ML-r2SCAN+rVV10 predicts that orthorhombic Y4C5(010)/cubic ZrRu(110) has a work function of Y4C5 minus that of ZrRu of -1.08 eV. ML-r2SCAN+rVV10 gives cubic Ir(100)/cubic RhSi(110) a work function of Ir minus that of RhSi of 0.55 eV. ML-r2SCAN+rVV10 predicts that P4/mcc TaTe4(100) on P-3m1 PtSe2(0001) has a work function of TaTe4 minus that of PtSe2 of -0.08 eV. ML-r2SCAN+rVV10 predicts that Fm-3m PtSn2(111) on P63/mmc AuSn(10-11), fit 2 has a work function of PtSn2 minus that of AuSn of -0.31 eV. ML-r2SCAN+rVV10 predicts that orthorhombic ZrSi(010)/tetragonal WSi2(101) has a work function of ZrSi minus that of WSi2 of -0.65 eV. ML-r2SCAN+rVV10 gives cubic LaTe(100)/cubic La(111), coincidence cell 2 a work function of LaTe minus that of La of -0.61 eV. ML-r2SCAN+rVV10 gives face-centered cubic Al(111)/cubic MgPd(100), coincidence cell 3 a work function of Al minus that of MgPd of -0.47 eV. ML-r2SCAN+rVV10 gives Pm-3m RuAl(110) on P-62m Pd2Ge(10-11), fit 2 a work function of RuAl minus that of Pd2Ge of 0.05 eV.